Machine-learning estimates, not calculations

## monoclinic Ta$_{2}$Se$_{3}$(10$\bar{1}$)/anti-ThCr2Si2-type Gd$_{2}$BiO$_{2}$(101) stack
ML-r2SCAN+rVV10 results
work of separation W$_{sep}$: 0.7 J/m2

## cubic Laves phase YRh$_{2}$(111)/cubic ScPt(111) stack
ML-r2SCAN+rVV10 results
work of separation W$_{sep}$: 3.3 J/m2

## cubic TbHg(110)/α-Ti$_{3}$AlC$_{2}$(0001) stack
ML-r2SCAN+rVV10 results
work of separation W$_{sep}$: 3.1 J/m2

## monoclinic cobalt monogermanide (001)/B3 aluminum antimonide (110) stack
ML-r2SCAN+rVV10 results
remark: this method failed a lab check: work of separation
work of separation W$_{sep}$: 2.1 J/m2

## Pm-3m BaMoO3(100) on I4/mcm TiSb2(110)
ML-r2SCAN+rVV10 results
work of separation W$_{sep}$: 1.9 J/m2

## B1 sodium hydride (100)/tetragonal lead tetrafluoride (001) stack
ML-r2SCAN+rVV10 results
work of separation W$_{sep}$: 1.3 J/m2

## wurtzite-stannite Cu$_{2}$CdSiSe$_{4}$(010)/tetragonal bismuth oxyselenide (101) stack
ML-r2SCAN+rVV10 results
work of separation W$_{sep}$: 0.4 J/m2

## hexagonal Nb$_{3}$Se$_{4}$(11$\bar{2}$0)/tetragonal Sr$_{4}$As$_{2}$O(001) stack
ML-r2SCAN+rVV10 results
remark: this method failed a lab check: work of separation
work of separation W$_{sep}$: 0.6 J/m2

## Fm-3m Cu(100) on Pm-3m PdCu3(110)
ML-r2SCAN+rVV10 results
work of separation W$_{sep}$: 3.6 J/m2

## cubic tin telluride (100)/cubic gallium nitride (110) stack
ML-r2SCAN+rVV10 results
work of separation W$_{sep}$: 1.1 J/m2

## cubic CoGa(110)/hexagonal PtSn(10$\bar{1}$0) stack
ML-r2SCAN+rVV10 results
work of separation W$_{sep}$: 2.1 J/m2

## tetragonal Ir$_{3}$Si(001)/hexagonal ruthenium(10$\bar{1}$0) stack
ML-r2SCAN+rVV10 results
work of separation W$_{sep}$: 5.5 J/m2